# Output of a DFT surrogate for materials that may not exist (not simulated directly)

Within ML-r2SCAN with HSE06 band edges, Cl on S's site in Li3BS3 in Pnma (remark: further charges may be stable) is found to have a transition level above valence band (+1/0) of 2.91 eV.
Within ML-r2SCAN+U, a (112)-oriented surface of FeCa$_{3}$Si$_{2}$O$_{8}$ in Pmc2$_{1}$ (from the bulk band edges) is found to have an ionization energy of 4.56 eV.